Q: What does ML-DFT (r2SCAN) give for PrFe$_3$B$_2$ (P6/mmm, #191)?
A: The K$_0$ is 145 GPa.

Q: What does ML-DFT (r2SCAN) give for AgAuO$_2$ (Pmmm, #47)?
A: The K$_0$ is 95 GPa.

Task: estimate the ML-DFT (r2SCAN) result for Zr$_5$Cl$_4$ (P-3m1, #164).
Answer: K$_0$ 33.8 GPa

Task: estimate the ML-DFT (r2SCAN) result for Ti$_3$N$_4$ (Pm-3m, #221).
Answer: K$_0$ 259 GPa